Task: estimate the ML-r²SCAN+rVV10 with HSE06 band edges result for Sn(100) in contact with AlPO$_4$(10$\bar{1}$2).
Answer: Schottky barrier to the conduction band 2.65 eV

Q: What does ML-r²SCAN+rVV10 with HSE06 band edges give for Pb(111) on LiYF4(112) (scheelite structure)?
A: The Schottky barrier to the conduction band is 3.74 eV.

Q: What does ML-r²SCAN+rVV10 with HSE06 band edges give for NiAl(110) on PbO(001) (litharge structure)?
A: The Schottky barrier to the conduction band is 0.83 eV.

Task: estimate the ML-r²SCAN+rVV10 with HSE06 band edges result for Pd(111) on TeO2(100) (paratellurite structure).
Answer: Schottky barrier to the conduction band 2.15 eV

Q: What does ML-r²SCAN+rVV10 with HSE06 band edges give for Bi(0001) in contact with SrO(001)?
A: The Schottky barrier to the conduction band is 3.16 eV.

Q: What does ML-r²SCAN+rVV10 with HSE06 band edges give for Pt$_3$Sn(111) in contact with Sc$_2$O$_3$(110)?
A: The Schottky barrier to the conduction band is 2.87 eV.

Task: estimate the ML-r²SCAN+rVV10 with HSE06 band edges result for Au(001) in contact with CaTiO$_3$(100).
Answer: Schottky barrier to the conduction band 0.62 eV

Q: What does ML-r²SCAN+rVV10 with HSE06 band edges give for Ni(111) in contact with MoO$_3$(100)?
A: The Schottky barrier to the conduction band is 0.36 eV.

Q: What does ML-r²SCAN+rVV10 with HSE06 band edges give for Ru(0001) on Cu2O(111) (cuprite structure)?
A: The Schottky barrier to the conduction band is 1.00 eV.

Q: What does ML-r²SCAN+rVV10 with HSE06 band edges give for Rh(001) in contact with ZnWO$_4$(010)?
A: The Schottky barrier to the conduction band is 0.82 eV.

Task: estimate the ML-r²SCAN+rVV10 with HSE06 band edges result for Ti(0001) on PbF2(110) (fluorite structure).
Answer: Schottky barrier to the conduction band 2.08 eV

Task: estimate the ML-r²SCAN+rVV10 with HSE06 band edges result for Tl(0001) on YTaO4(−111) (M′-fergusonite structure).
Answer: Schottky barrier to the conduction band 1.28 eV

Task: estimate the ML-r²SCAN+rVV10 with HSE06 band edges result for TiN(001) in contact with LaInO$_3$(100).
Answer: Schottky barrier to the conduction band 0.78 eV

Q: What does ML-r²SCAN+rVV10 with HSE06 band edges give for Fe(110) in contact with ZrSiO$_4$(100)?
A: The Schottky barrier to the conduction band is 1.98 eV.

Task: estimate the ML-r²SCAN+rVV10 with HSE06 band edges result for Os(0001) in contact with TiO2-ended SrTiO$_3$(001).
Answer: Schottky barrier to the conduction band 0.44 eV

Q: What does ML-r²SCAN+rVV10 with HSE06 band edges give for Ga(010) in contact with K-ended KMgF$_3$(001)?
A: The Schottky barrier to the conduction band is 5.61 eV.

Q: What does ML-r²SCAN+rVV10 with HSE06 band edges give for Nb(110) in contact with LiYF$_4$(112)?
A: The Schottky barrier to the conduction band is 3.48 eV.

Q: What does ML-r²SCAN+rVV10 with HSE06 band edges give for CuPd(110) in contact with SrMoO$_4$(112)?
A: The Schottky barrier to the conduction band is 1.37 eV.

Task: estimate the ML-r²SCAN+rVV10 with HSE06 band edges result for Tl(0001) in contact with LiCl(110).
Answer: Schottky barrier to the conduction band 3.47 eV

Q: What does ML-r²SCAN+rVV10 with HSE06 band edges give for V(110) in contact with Nb$_2$O$_5$(100)?
A: The Schottky barrier to the conduction band is 0.36 eV.

Q: What does ML-r²SCAN+rVV10 with HSE06 band edges give for Au(001) in contact with ZnF$_2$(110)?
A: The Schottky barrier to the conduction band is 1.44 eV.

Task: estimate the ML-r²SCAN+rVV10 with HSE06 band edges result for Pb(001) in contact with Na$_2$O(111).
Answer: Schottky barrier to the conduction band 2.29 eV

Q: What does ML-r²SCAN+rVV10 with HSE06 band edges give for CuPd(110) in contact with MgTiO$_3$(0001)?
A: The Schottky barrier to the conduction band is 2.39 eV.

Task: estimate the ML-r²SCAN+rVV10 with HSE06 band edges result for Cu$_3$Au(111) in contact with Sc$_2$Si$_2$O$_7$(111).
Answer: Schottky barrier to the conduction band 2.34 eV

Task: estimate the ML-r²SCAN+rVV10 with HSE06 band edges result for CuZn(110) in contact with BiOCl(001).
Answer: Schottky barrier to the conduction band 0.16 eV

Q: What does ML-r²SCAN+rVV10 with HSE06 band edges give for Ni(001) in contact with LiYF$_4$(101)?
A: The Schottky barrier to the conduction band is 4.10 eV.

Q: What does ML-r²SCAN+rVV10 with HSE06 band edges give for Cd(0001) on Si3N4(10−10) (β-silicon nitride structure)?
A: The Schottky barrier to the conduction band is 3.47 eV.

Q: What does ML-r²SCAN+rVV10 with HSE06 band edges give for Au(111) in contact with CaCO$_3$(10$\bar{1}$4)?
A: The Schottky barrier to the conduction band is 4.48 eV.

Q: What does ML-r²SCAN+rVV10 with HSE06 band edges give for CuPd(110) in contact with LaPO$_4$(010)?
A: The Schottky barrier to the conduction band is 3.98 eV.

Task: estimate the ML-r²SCAN+rVV10 with HSE06 band edges result for Sb(0001) in contact with AlF$_3$(10$\bar{1}$0).
Answer: Schottky barrier to the conduction band 2.19 eV

Task: estimate the ML-r²SCAN+rVV10 with HSE06 band edges result for Ta(110) in contact with ScN(001).
Answer: Schottky barrier to the conduction band -0.46 eV

Q: What does ML-r²SCAN+rVV10 with HSE06 band edges give for Sc(0001) in contact with NaF(001)?
A: The Schottky barrier to the conduction band is 1.52 eV.